Estimates, from a fitted model

For each compound: ML-estimated elastic constant C11 [GPa]; ML-estimated mean atomic volume [Å³]; ML-estimated enthalpy of formation [eV atom⁻¹]
Fe2.925Yb0.0049Ca0.0761Mg0.069Al1.9Si3O12: 303, 9.58, -2.76
K0.08Rb0.92Cl: 36.1, 35.7, -2.24
AuI3: 17.9, 37.5, -0.06
Cu0.95Au0.05: 177, 12.03, -0.01
ordered Cs0.5K0.5Cl: 37.9, 34.9, -2.28
As6Ce: 112, 22.9, -0.49
Au8Fe: 177, 16.51, 0.04
SnCF6: 25.1, 15.58, -2.11
YGa1.54Al0.46: 173, 21.1, -0.69
Fe0.99Zn0.01: 225, 11.81, 0.01
Be6Si3Pt2O14: 308, 9.61, -2.67
Ca4Zn3Ga2C6O22: 183, 10.87, -2.18
Li3Ag3Cl2O8: 60, 13.40, -0.77
CrFeRh: 246, 12.99, -0.11
CsO4PSr (space group P31c): 94, 16.46, -3.00
Sr(PS3)2: 44.9, 23.7, -0.85
CuHf: 167, 16.91, -0.19
B2LuNNi2: 319, 10.32, -0.77
Al0.8Co0.8848Ru5.4352Mo0.88: 387, 13.65, -0.11
barium bromide chloride (BaBrCl): 55, 31.3, -2.83
As2CLaSe2: 80, 23.9, -0.66
Cs2TbI5: 21.5, 47.7, -1.73
Mn2.43Fe0.47Ca0.12Al1.98Si2.7Ge0.3O12 (space group Ia-3d): 304, 9.87, -2.88
Os0.3Ru0.7: 632, 13.71, -0.01